# Neural-network predictions for real and hypothetical materials (not first-principles results)

Compound & Symmetry & Case & Functional & Remark & Result \\
\hline
Hf2Mn2GaC3 & P6_3/mmc, #194 & (10-14) facet & ML-r²SCAN & - & surface energy γ 2.0 J/m2 \\
Sr2Ge2Se5 & P2_1/c, #14 & I-for-Se substitution (I_Se) & ML-r2SCAN+rVV10 with HSE06 band edges & further charges may be stable & (0/+1) defect level above the top of the valence band 1.7 eV \\
Sr3CaSn2O8 & P3_121, #152 & Hf-for-Sr substitution (Hf_Sr) & ML-HSE & further charges may be stable & (-1/0) defect level above the top of the valence band 4.3 eV \\
BaCuO2 & C2/m, #12 & - & ML-r2SCAN+U & without LO-TO splitting & highest optical phonon frequency at Γ 572 cm⁻¹ \\
amorphous Sb62Y38 oxide & - & - & ML-HSE & a learned potential made the glass & estimated band gap including tail states 4.0 eV \\
crystalline Ti3WN4 gate on HfSiO4 & - & - & ML-r²SCAN & a learned potential made the glass; this method failed a lab check & gate electrode EWF 3.9 eV \\
NiRuGa2 & P4/mmm, #123 & - & ML-r²SCAN & - & intraband plasma frequency 5.0 eV \\
Ca12Mn10Sb17 & Ccce, #68 & - & ML-r²SCAN & - & compression modulus 46 GPa \\
AlP(110) [F-43m]/MgSe(100) [Fm-3m] interface & - & - & ML-r2SCAN+rVV10 & this method failed a lab check & work of separation 0.7 J/m2 \\
Ca7Bi2S10 & P-42m & - & ML-r2SCAN+rVV10 & - & r2SCAN-BTE orientationally averaged lattice thermal conductivity at room temperature in the isotopically pure limit 2.7 W/m·K \\
CrCoGe & Pnma & - & ML-r2SCAN, quasi-harmonic to first order & - & αV/3 at room temperature (r2SCAN) 11 ppm/°C \\
TaPd3 deposited on AlGaSb2(001) & - & - & ML-r2SCAN with HSE06 band edges & this method failed a lab check & n-type SBH 0.5 eV \\
CrRhAl2 & Fm-3m, #225 & - & ML-r²SCAN & - & intraband plasma frequency 4.5 eV \\
IrF3(10-14) [R-3c]/SrMoO4(001) [I4_1/a] heterojunction & - & - & ML-r2SCAN+rVV10 with HSE06 band edges & - & VBO (film relative to the substrate) 2.4 eV \\
Li(110) [Im-3m]/Re(10-10) [P6_3/mmc] interface & - & - & ML-r2SCAN+rVV10 & this method failed a lab check & work of separation 2.5 J/m2 \\
ordered Sr0.5Ca0.5O & R-3m, #166 & - & ML-r2SCAN, quasi-harmonic to first order & - & αV/3 at room temperature (r2SCAN) 13 ppm/°C \\
In0.125Ga0.875As/Al0.875Ga0.125As0.6875P0.3125 on GaAs(001) & - & - & ML-HSE06+SOC & this method failed a lab check & CBO (second layer relative to the first layer) 0.2 eV \\
Na2Mn2CrS6 & P-1 & (001) surface, from the bulk band edges & ML-HSE & - & ionisation energy 3.8 eV \\
ThCu5Sb & Pnma, #62 & - & ML-r2SCAN+rVV10 & - & estimated bandgap energy 0.0 eV \\
Rh4ZnP2 & Pnma, #62 & (101) facet & ML-RPBE & - & RPBE adsorption energy of OH 0.0 eV \\
Ag2HgGeTeSe3 & Cm, #8 & P at an interstitial site (P_i) & an ML model of the study of a defect (r2SCAN+rVV10, against HSE06's band edges) & further charges may be stable & defect formation energy at mid-gap under the most favorable growth conditions 1.6 eV \\
MgMoN2(0001) [P6_3/mmc]/Rb2PbCl6(111) [Fm-3m] heterojunction & - & - & ML-r2SCAN+rVV10 with HSE06 band edges & - & VBO (film relative to the substrate) 2.4 eV \\
crystalline Mo3Pd on amorphous HfO2 & - & - & ML-r²SCAN & a learned potential made the glass; this method failed a lab check & gate electrode EWF 4.1 eV \\
AgZnGaTe3 & Cm & Sr on Ag's site & ML-r2SCAN+rVV10 with HSE06 band edges & further charges may be stable & (0/+1) defect level above the top of the valence band 0.9 eV \\